Estimates, from a fitted model

# ML-estimated Debye characteristic temperature [K]; ML-estimated thermal conductivity [W/(m K)]
DyCu4Ag intermetallic [F-43m] is 273 31.1
Ba2YMn4O8 is 399 2.39
Li0.94Zr0.06 intermetallic [Im-3m] is 286 41.2
ZrSeN [P63/mmc] is 355 7.4
LiSb is 217 6.8
B5As6 is 626 484
F0.9Ti2.1Al0.81C2 is 747 9.2
HfTbAsO is 290 4.02
LaPdGe3 is 278 23.9
Ni2YbPb intermetallic is 189 18.8
AlAu2 intermetallic is 211 37.1
nickel antimonide (NiSb3) is 239 21.3
Ir0.9Sb0.756As0.084Se is 302 6.0
dysprosium cadmium antimonide (DyCd2Sb2) is 199 1.94
SrCe2Al9 is 362 13.1
BaNi2Bi2 intermetallic is 160 9.7